Estimates, from a fitted model

For each compound: ML-estimated heat of formation [eV per atom]; ML-estimated Debye θ [K]; ML-estimated bulk modulus B [GPa]; ML-estimated thermal conductivity λ [W/m·K]
Y2SeO2 | -3.57, 415, 110, 8.2
Al(SeO3)F | -2.27, 446, 53, 3.07
NaAuO | -0.89, 208, 46, 2.25
Ta5Se3 | -0.59, 246, 74, 9.1
Hf4O | -1.23, 261, 150, 17.4
Al5Si | -0.02, 412, 80, 107
SrCe0.97Y0.03O2.975 | -3.53, 405, 110, 3.37
Co3N0.648P0.432 | -0.18, 430, 210, 2.66